Q: What does ML-r2SCAN meta-GGA give for CrMgY3S7 (No. 173)?
A: The average longitudinal optical (LO) phonon energy is 36.9 meV.

Task: estimate the ML-r2SCAN meta-GGA result for Bi5AgP2O13 (No. 61).
Answer: average longitudinal optical (LO) phonon energy 43.0 meV

Q: What does ML-r2SCAN+rVV10 and r2SCAN give for BeZn3Cd4Mg8S16 (No. 119)?
A: The average longitudinal optical (LO) phonon energy is 43.9 meV.

Q: What does ML-r2SCAN+rVV10 and r2SCAN give for Sr4GeSe2 (I-42d)?
A: The average longitudinal optical (LO) phonon energy is 18.8 meV.

Task: estimate the ML-r2SCAN+rVV10 and r2SCAN result for Cu2BeSiF4 (I-42m).
Answer: average longitudinal optical (LO) phonon energy 52.3 meV

Task: estimate the ML-r2SCAN meta-GGA result for AlF3 (P6/mmm).
Answer: average longitudinal optical (LO) phonon energy 85.3 meV

Q: What does ML-r2SCAN meta-GGA give for NbSrAsO6 (No. 143)?
A: The average longitudinal optical (LO) phonon energy is 62.4 meV.

Task: estimate the ML-r2SCAN+rVV10 and r2SCAN result for B16PoSe15 (Cm).
Answer: average longitudinal optical (LO) phonon energy 55.0 meV

Task: estimate the ML-r2SCAN meta-GGA result for WFe2MnSc4O12 (No. 160).
Answer: average longitudinal optical (LO) phonon energy 69.1 meV

Task: estimate the ML-r2SCAN+rVV10 and r2SCAN result for In5K5H15S9O6 (No. 148).
Answer: average longitudinal optical (LO) phonon energy 31.7 meV

Task: estimate the ML-r2SCAN meta-GGA result for CeSi3O8 (I4/m).
Answer: average longitudinal optical (LO) phonon energy 75.3 meV

Task: estimate the ML-r2SCAN meta-GGA result for Sr2Li2Si2O7 (No. 34).
Answer: average longitudinal optical (LO) phonon energy 56.9 meV